Mg8BeCd3Se4S8 (space group R3m, No. 160)
functional: ML-r2SCAN+rVV10
m_h*: 1.17 m_e

C8H24N7Ta (space group C2/m, No. 12)
functional: ML-r2SCAN+rVV10
m_h*: 11.0 m_e

AgInTe2O8 (space group P-3m1)
functional: ML-r²SCAN
m_h*: 7.5 m_e

Ca5GeP2 (space group C2, No. 5)
functional: ML-r2SCAN+rVV10
m_h*: 0.82 m_e

Sr2CoScTe5 (space group P2_1, No. 4)
functional: ML-r2SCAN+U
m_h*: 0.96 m_e

SrFeMoF6 (space group P-31c, No. 163)
functional: ML-r2SCAN+U
m_h*: 37 m_e

As6H4SnN6O4 (space group C2/m, No. 12)
functional: ML-r2SCAN+rVV10
m_h*: 2.29 m_e

Rb6NpSe5S8 (space group Cmmm, No. 65)
functional: ML-r2SCAN+rVV10
m_h*: 3.9 m_e

Mg2BiO4 (space group P4_122, No. 91)
functional: ML-r2SCAN+U
m_h*: 5.4 m_e

Cs2LuAcTe4 (space group P3m1)
functional: ML-r2SCAN+rVV10
m_h*: 0.74 m_e

BaAl4Te7 (space group Pmn21)
functional: ML-r2SCAN+rVV10
m_h*: 1.13 m_e

K3Ca2UTe6 (space group C2/m, No. 12)
functional: ML-r2SCAN+rVV10
m_h*: 3.6 m_e